Machine-learning estimates, not calculations

1. monoclinic HfO2, one C atom in place of a host O atom and substitutional Be on the Hf site side by side: ML-predicted HSE06 binding energy for Be_Hf(-2) + C_O(+4) → Be_Hf–C_O(+2) 4.79 eV
2. 4H-SiC, complex of P at a site normally held by C and a vacancy left by a missing Si atom at nearest-neighbour separation: estimated HSE06 energy gain upon P_C(+1) + v_Si(-2) → P_C–v_Si(-1) 3.13 eV